non-crystalline Si$_{0.57}$Sr$_{0.43}$O$_{1.57}$ | ML-DFT-r2SCAN (remark: a learned potential made the glass) | estimated band gap including tail states 4.28 eV
non-crystalline Si$_{0.96}$Sc$_{0.04}$O$_{x}$N$_{y}$ (N/(N+O) = 0.21) | ML-DFT-HSE06 (remark: a learned potential made the glass) | estimated band gap including tail states 4.64 eV
amorphous Sb36As17Se47 | ML-DFT-HSE06 (remark: a learned potential made the glass) | estimated band gap (tail states excluded) 1.71 eV
non-crystalline Ta$_{0.64}$Ge$_{0.36}$O$_{2.32}$ | ML-DFT-r2SCAN (remark: a learned potential made the glass) | estimated band gap including tail states 3.78 eV
amorphous Sn12Ga10Te78 | ML-DFT-HSE06 (remark: a learned potential made the glass) | estimated band gap (tail states excluded) 1.15 eV
non-crystalline S$_{17}$Sb$_{7}$Si$_{13}$Te$_{63}$ | ML-DFT-HSE06 (remark: a learned potential made the glass) | estimated band gap (tail states excluded) 1.52 eV
non-crystalline Y$_{0.52}$Si$_{0.46}$Al$_{0.02}$O$_{x}$N$_{y}$ (N/(N+O) = 0.23) | ML-DFT-HSE06 (remark: a learned potential made the glass) | estimated band gap including tail states 4.48 eV
amorphous As45Sr31La24 oxide | ML-DFT-HSE06 (remark: a learned potential made the glass) | estimated band gap including tail states 4.88 eV
non-crystalline Ga$_{8}$Ge$_{16}$S$_{36}$Te$_{40}$ | ML-r2SCAN+D3 (remark: a learned potential made the glass) | estimated band gap (tail states excluded) 1.22 eV
non-crystalline Ge$_{29}$Si$_{8}$Te$_{63}$ | ML-DFT-HSE06 (remark: a learned potential made the glass) | estimated band gap (tail states excluded) 1.31 eV
amorphous As52Ga7Se23Te18 | ML-DFT-HSE06 (remark: a learned potential made the glass) | estimated band gap (tail states excluded) 1.66 eV
non-crystalline Si$_{0.6}$Al$_{0.22}$Sr$_{0.18}$O$_{1.71}$ | ML-DFT-r2SCAN (remark: a learned potential made the glass) | estimated band gap including tail states 4.47 eV